Machine-learning estimates, not calculations

ML-estimated r²SCAN+rVV10 predicts that orthorhombic YGe(111) with a tetragonal TaTe4(110) overlayer has a W_sep of 1 J m-2.
ML-estimated r²SCAN+rVV10 gives Cmcm ZrTe5(010) on Immm Sr2PdO3(001) (remark: this method failed a lab check: work of separation) a W_sep of 0.4 J m-2.
ML-estimated r²SCAN+rVV10 gives cubic NaBr(100) with an orthorhombic Ag2GeS3(110) overlayer a W_sep of 0.2 J m-2.
ML-estimated r²SCAN+rVV10 predicts that P-6m2 WC(10-10) on P6/mmm YSi2(10-11) has a W_sep of 2.7 J m-2.